Task: estimate the ML-r2SCAN shifted to the HSE06 gap result for NaHfTeO6 (space group No. 15).
Answer: E_onset (direct absorption, α = 10/μm) 2.8 eV